Estimated by a model fitted to DFT

Formula  Method  Remark  Work of separation [J/m²]
Zr(0001) on BaO(001) (rock salt structure)  surrogate r2SCAN+rVV10  this method failed a lab check: a work of adhesion's change between two substrates  1.6